melt-quenched amorphous Ta₀.₅₈W₀.₄₂O₁.₇₁₂N₀.₆₆₆
functional: ML-r²SCAN+rVV10
remark: a learned potential made the glass
Young's modulus: 95 GPa

amorphous Sn38Zn26In19Mg17 oxide
functional: ML-r²SCAN+rVV10
remark: a learned potential made the glass
Young's modulus: 118 GPa

melt-quenched amorphous 75.8SiO₂–16.1P₂O₅–8.1Li₂O (mol%)
functional: ML-r²SCAN+rVV10
remark: a learned potential made the glass
Young's modulus: 58 GPa

melt-quenched amorphous P₄₅Te₅₅
functional: ML-r²SCAN+rVV10
remark: a learned potential made the glass
Young's modulus: 21.1 GPa